Neural-network predictions for possibly hypothetical materials:

Within ML-r2SCAN with HSE06 band edges, CoSn2 in contact with SiGe(110) (remark: this method failed a lab check) is found to have an n-type Schottky barrier height of 0.76 eV.
Within ML-r2SCAN with HSE06 band edges, HfGa3 on ZnSe(110) (remark: this method failed a lab check) is found to have an n-type Schottky barrier height of 0.85 eV.
Within ML-r2SCAN with HSE06 band edges, Ti3Pd5 on InAlAs2(110) (remark: this method failed a lab check) is found to have an n-type Schottky barrier height of 0.47 eV.
Within ML-r2SCAN with HSE06 band edges, ZrPt3 in contact with InAlP2(001) (remark: this method failed a lab check) is found to have an n-type Schottky barrier height of 1.08 eV.
TiP in contact with SiGe(100) was studied in ML-r2SCAN with HSE06 band edges (remark: this method failed a lab check), where its n-type Schottky barrier height equals 0.58 eV.
CuSe2 in contact with 4H-SiC(000-1) was studied in ML-r2SCAN with HSE06 band edges (remark: this method failed a lab check), where its n-type Schottky barrier height equals 1.91 eV.
Within ML-r2SCAN with HSE06 band edges, WB2 in contact with InGaP2(001) (remark: this method failed a lab check) is found to have an n-type Schottky barrier height of 0.72 eV.
LaSi in contact with 4H-SiC(000-1) was studied in ML-r2SCAN with HSE06 band edges (remark: this method failed a lab check), where its n-type Schottky barrier height equals 2.07 eV.